Estimates, from a fitted model

ML-estimated thermal conductivity λ [W m⁻¹ K⁻¹]:
F$_{10}$K$_{5}$NdRb$_{2}$ = 1.1
Ga5AgS8 = 1.9
MgSnAs$_{2}$ = 5.6
Li$_{4}$Mg$_{4}$SbP$_{3}$ = 4.6
H6PClO4 = 1.2
In4Sb6V5 = 3.1
Cu3NbS3.88Se0.12 = 3.7
Ca$_{2.93}$Fe$_{0.07}$Al$_{2}$Si$_{3}$O$_{12}$H$_{0.28}$ = 5.9